Estimates for ideal, clean interfaces

Within ML-predicted r2SCAN+rVV10, cubic FeCo(110) with a hexagonal ThIr5(11-21) overlayer is found to have an interface separation energy of 4.24 J/m2.
Within ML-predicted r2SCAN+rVV10, R-3m Bi4Se3(0001) on P63/mmc PdTe(10-10) is found to have an interface separation energy of 0.41 J/m2.
Within ML-predicted r2SCAN+rVV10, trigonal TiSe2(0001) with an orthorhombic VB(001) overlayer is found to have an interface separation energy of 1.37 J/m2.
Within ML-predicted r2SCAN+rVV10, cubic Cs2SnCl6(100) with a cubic Pt(100) overlayer (remark: this method failed a lab check: work of separation) is found to have an interface separation energy of 0.41 J/m2.
Within ML-predicted r2SCAN+rVV10, cubic Fe(110) with an orthorhombic LaRh(010) overlayer is found to have an interface separation energy of 2.39 J/m2.
cubic ThN(111) with a tetragonal Sn(110) overlayer was studied in ML-predicted r2SCAN+rVV10, where its interface separation energy equals 2.42 J/m2.
orthorhombic AgCd2GaS4(100) with a rhombohedral Mo3Te4(01-12) overlayer was studied in ML-predicted r2SCAN+rVV10 (remark: this method failed a lab check: work of separation), where its interface separation energy equals 0.37 J/m2.
tetragonal CuAlTe2(110) with a cubic NbFeSb(110) overlayer was studied in ML-predicted r2SCAN+rVV10, where its interface separation energy equals 2.03 J/m2.
Within ML-predicted r2SCAN+rVV10, tetragonal Y2BiO2(101) with a tetragonal Nb3Si2(100) overlayer is found to have an interface separation energy of 1.96 J/m2.
Within ML-predicted r2SCAN+rVV10, rhombohedral ZnSnF6(01-12) with a cubic Ti2C(110) overlayer (remark: this method failed a lab check: work of separation) is found to have an interface separation energy of 3.82 J/m2.
Within ML-predicted r2SCAN+rVV10, orthorhombic Fe3Al2Si4(021) with a cubic TbZn(110) overlayer is found to have an interface separation energy of 2.87 J/m2.
Within ML-predicted r2SCAN+rVV10, hexagonal Ti2GaN(10-10) with a tetragonal RuO2(100) overlayer is found to have an interface separation energy of 2.87 J/m2.
Within ML-predicted r2SCAN+rVV10, hexagonal Ti(10-11) with a tetragonal Zr2Ni(101) overlayer is found to have an interface separation energy of 3.78 J/m2.
cubic V3Si(100) with a tetragonal V3S(110) overlayer was studied in ML-predicted r2SCAN+rVV10, where its interface separation energy equals 3.9 J/m2.
rhombohedral CuGaO2(11-20) with a cubic NiAl(110) overlayer was studied in ML-predicted r2SCAN+rVV10 (remark: this method failed a lab check: work of separation), where its interface separation energy equals 1.88 J/m2.
Fm-3m NbC(100) on P4mm PbTiO3(100) was studied in ML-predicted r2SCAN+rVV10 (remark: this method failed a lab check: work of separation), where its interface separation energy equals 1.38 J/m2.
orthorhombic GeSe(001) with a tetragonal Nb5Te4(100) overlayer was studied in ML-predicted r2SCAN+rVV10 (remark: this method failed a lab check: work of separation), where its interface separation energy equals 0.29 J/m2.
cubic Cs(100) with a tetragonal MnPd(001) overlayer was studied in ML-predicted r2SCAN+rVV10, where its interface separation energy equals 1.12 J/m2.
Within ML-predicted r2SCAN+rVV10, cubic Cu2O(110) with a rhombohedral KHoS2(10-14) overlayer is found to have an interface separation energy of 1.29 J/m2.
P-31c Ti3O(0001) on Im-3m Cs(111) was studied in ML-predicted r2SCAN+rVV10, where its interface separation energy equals 0.82 J/m2.
Within ML-predicted r2SCAN+rVV10, Pm-3m Ti3InN(110) on P4/mbm Hf3Ge2(110) is found to have an interface separation energy of 3.99 J/m2.
Within ML-predicted r2SCAN+rVV10, tetragonal LaSF(001) with a tetragonal SnO2(100) overlayer is found to have an interface separation energy of 0.51 J/m2.
trigonal CdAs2O6(10-10) with a cubic MgS(100) overlayer was studied in ML-predicted r2SCAN+rVV10, where its interface separation energy equals 0.77 J/m2.
rhombohedral GaGeTe(0001) with an orthorhombic CrB(111) overlayer was studied in ML-predicted r2SCAN+rVV10 (remark: this method failed a lab check: work of separation), where its interface separation energy equals 0.56 J/m2.